Surrogate-model predictions

At the ML-predicted hybrid DFT (HSE06) level, the As–N complex (As_N–N_i) in wurtzite aluminium nitride shows a pair binding energy for Fermi energy at mid-gap (isolated defects minus complex) of 0.53 eV. According to ML-predicted hybrid DFT (HSE06), Fe on Si's site next to Lu on Zr's site in ZrSiO4 (I41/amd) has a pair binding energy for neutral defects (isolated defects minus complex) of 1.28 eV. At the ML-predicted hybrid DFT (HSE06) level, Al on Zn's site next to interstitial Mn in wurtzite ZnO (P63mc) shows a pair binding energy for Al_Zn• + Mn_i••• → (Al_Zn-Mn_i)•••• (isolated defects minus complex) of -1.52 eV. At the surrogate hybrid DFT (HSE06) level, the B–K complex (B_Ga–K_i) in hexagonal gallium(III) nitride shows a pair binding energy for Fermi energy at mid-gap (isolated defects minus complex) of 0.34 eV. According to ML-estimated hybrid DFT (HSE06), F on As's site next to F on As's site in zinc-blende GaAs (F-43m) has a pair binding energy for Fermi energy at the valence band edge (isolated defects minus complex) of -0.34 eV. At the estimated hybrid DFT (HSE06) level, interstitial Li next to interstitial Mn in monoclinic HfO2 (P21/c) shows a pair binding energy for Li_i• + Mn_i•• → (Li_i-Mn_i)••• (isolated defects minus complex) of -0.29 eV. At the ML-hybrid DFT (HSE06) level, the N–vacancy complex (N_O–V_N) in sinoite (disilicon dinitride oxide) shows a pair binding energy for N_O′ + V_N× → (N_O-V_N)′ (isolated defects minus complex) of 0.39 eV. According to ML-predicted hybrid DFT (HSE06), the C–Na complex (C_i–Na_i) in hexagonal lanthanum(III) oxide (P-3m1) has a pair binding energy for C_i•• + Na_i• → (C_i-Na_i)••• (isolated defects minus complex) of 0.02 eV.